# Values estimated by a neural network for real and hypothetical materials (not first-principles results)

amorphous Si0.77Y0.19Ta0.04O1.598N0.218 / an ML model of a learned potential / density: 3.1 g/cm³
ReSi on Ga2AsSb(110) / ML-DFT (r2SCAN) / interface energy: 1.4 J/m²
P4/mmm CuAu(110) on top of Pm-3m BaSnO3(100) / ML-r2SCAN+rVV10 with HSE06 band edges (remark: this method failed a lab check) / electron barrier: 0.0 eV
NiZn2(SbO4)2 (P2_1/c), substitutional Li on the Zn site / ML-hybrid DFT (HSE06) (remark: further charges may be stable) / transition level above valence band (0/-1): 0.6 eV
single-layer phosphorene supported on Pt(100) / ML-r2SCAN+rVV10 with HSE06 band edges (remark: this method failed a lab check) / electron barrier: 0.3 eV
interface between PtSi and ZnO(000-1) / ML-r2SCAN with HSE06 band edges (remark: this method failed a lab check) / electron barrier: 0.3 eV
FeVO3Cl (P-1) / ML-DFT (r2SCAN) / bulk modulus: 77 GPa
junction between β-Al0.5In0.25Ga1.25O3 and β-Al1.25In0.25Ga0.5O3 on β-Al1.5In0.25Ga0.25O3(001) / an ML model of a dielectric-dependent hybrid with spin–orbit coupling (remark: this method failed a lab check) / electron barrier from the first layer into the second: 0.5 eV
Ga4SbAs3 (P-43m), As and Sb on each other's sites, charge: 0 / ML-r2SCAN+rVV10 / energy to exchange two nearby atoms: -0.2 eV
GeS2 (P4_2/nmc), substitutional Cl on the S site / ML-hybrid DFT (HSE06) (remark: further charges may be stable) / transition level above valence band (0/-1): 1.6 eV
AuGaSiO5(102) slab (Pmma) / ML-DFT (r2SCAN) / surface energy: 0.7 J/m2
crystalline HfZrN2 in contact with a-ZrO2 / ML-DFT (r2SCAN) (remark: a learned potential made the glass) / unrelaxed work of separation: 2.4 J/m²
RaCu2O2 (I4_132), Ra-on-Cu antisite / ML-hybrid DFT (HSE06) (remark: further charges may be stable) / transition level above valence band (+1/0): 2.4 eV
LiMnTi3O8 (Cm) / ML-DFT (r2SCAN) / formation energy: -3.0 eV/atom
RaV2GeTeO11 (P312) / ML-DFT (r2SCAN) / hole mass: 4 m_e
R-3m Ba3Nb2O8(0001)/I-42d CuAlTe2(110) stack / ML-r2SCAN+rVV10 with HSE06 band edges / valence offset (film less substrate): -1.9 eV
Re3Ru in contact with a-Al2O3, with 2 O/nm² at the interface / ML-DFT (r2SCAN) (remark: a learned potential made the glass; this method failed a lab check) / effective work function: 4.6 eV
C28H32I2MnN8O2 (P-1) / ML-r2SCAN+rVV10 / mean electron effective mass: 8 m_e
Lu4GeSbS2 (P2/m) / ML-r2SCAN+rVV10 / plasma frequency: 4.0 eV
HfMoO5(111) slab (C2/c), from the bulk band edges / ML-hybrid DFT (HSE06) / ionization energy: 8.6 eV
CoAl(110)/BaO-terminated cubic perovskite-type BaTiO3(001) / ML-r2SCAN+rVV10 with HSE06 band edges / electron barrier: 1.6 eV
single-layer WS2 supported on ZrTe2 / ML-r2SCAN+rVV10 / unrelaxed work of separation: 0.3 J/m²
Ti7Pt6Cu3C3 (P3m1) / ML-DFT (r2SCAN) / shear modulus: 81 GPa
LuAgGa2(010) slab (Cmcm) / ML-DFT (r2SCAN) / surface energy: 1.0 J/m2